Learned estimates of DFT results for known or invented materials

[an ML model of a dielectric-dependent hybrid with spin–orbit coupling] YInO3–YSc0.5In0.5O3 heterointerface, (001) orientation, at the in-plane lattice constant of Ca0.5Pb0.5Zr0.5Ge0.5O3 (remark: this method failed a lab check): valence-band edge of YInO3 above that of YSc0.5In0.5O3 = 0.27 eV
[ML-HSE06 with spin–orbit coupling] CdTe/Hg0.6875Cd0.3125S0.0625Te0.9375 on GaSb(001) (remark: this method failed a lab check): conduction-band edge of Hg0.6875Cd0.3125S0.0625Te0.9375 above that of CdTe = -0.90 eV
[ML-r2SCAN] Ca4HfN4 (space group P-1): static relative permittivity = 13.9
[ML-HSE06] boron nitride (space group F-43m, cubic), Mg in an interstitial position (remark: further charges may be stable): ε(0/+) − E_v = 4.86 eV
[ML-r2SCAN+rVV10] Sc(0001) bonded to In2O3(110) (bixbyite type) (remark: this method failed a lab check): W_sep = 4.39 J/m²
[ML-r2SCAN+rVV10] RuAl(110) on TiO2-ended SrTiO3(001) (cubic perovskite structure) (remark: this method failed a lab check): W_sep = 1.71 J/m²
[ML-r2SCAN+rVV10] CuAu(101) bonded to fluorite-type ThO2(111) (remark: this method failed a lab check): W_sep = 0.89 J/m²
[ML-HSE06] LiBaInS3 (space group Cmcm): electronic dielectric constant = 5.33
[ML-r2SCAN] ZnInGaSe2S2 (space group C2/c, monoclinic): G-modulus = 21.8 GPa
[ML-r2SCAN] Ba5Au2Ga (space group I4/mcm): bulk modulus B = 21.6 GPa
[ML-r2SCAN with hybrid band edges] a-B0.7Ga0.3O1.09N0.27/GaN interface (remark: a learned potential made the glass; this method failed a lab check): conduction-band edge of B0.7Ga0.3O1.09N0.27 above that of GaN = 2.98 eV
[ML-r2SCAN] BaIn2Al5 (space group Immm, orthorhombic): ΔE_f = -0.14 eV/atom
[ML-r2SCAN+rVV10 with HSE06 band edges] RbAgO(110)/BaGeF6(11-20) heterostructure: valence-band edge of RbAgO above that of BaGeF6 = 5.70 eV
[ML-r2SCAN] SrNiGa4 (space group Cmcm, orthorhombic): plasma frequency ω_p = 5.14 eV
[ML-r2SCAN+rVV10] As45Ge15Ta40 glass (remark: a learned potential made the glass): energy of formation ΔE_f = -0.25 eV/atom
[ML-HSE06] Cs4V2Se7 (space group C2/m, monoclinic), Mo dopant on a vanadium site (remark: further charges may be stable): ε(0/+) − E_v = 0.96 eV
[an ML model of a dielectric-dependent hybrid with spin–orbit coupling] KNbO3–KTa0.75Nb0.25O3 heterointerface, (001) orientation, at the in-plane lattice constant of SrZrO3 (remark: this method failed a lab check): valence-band edge of KNbO3 above that of KTa0.75Nb0.25O3 = 0.19 eV
[ML-r2SCAN+rVV10 with HSE06 band edges] BaSi2O5(100)/Bi4Te3(10-14) heterostructure: valence-band edge of BaSi2O5 above that of Bi4Te3 = -2.98 eV
[ML-r2SCAN] perovskite lanthanum rhodate: m_h* = 2.20 m0
[ML-r2SCAN] FeNb deposited on a-HfSiO4, with 2 interfacial O atoms per nm² (remark: a learned potential made the glass; this method failed a lab check): effective work function = 4.22 eV
[ML-r2SCAN+rVV10 with HSE06 band edges] AgCuAl2Te4 (space group I-42m, tetragonal), Si dopant on an Al site (remark: further charges may be stable): ε(0/+) − E_v = 0.84 eV
[ML-r2SCAN] hafnium pyrovanadate (space group P21, monoclinic) (remark: without LO-TO splitting): ω_max(Γ) = 1055 cm⁻¹
[ML-r2SCAN] NbY2As (101) (space group I-4, tetragonal): surface energy γ = 1.21 J/m²
[ML-r2SCAN+rVV10] Ca4P2IBr (space group I-42m, tetragonal): bulk modulus B = 32.4 GPa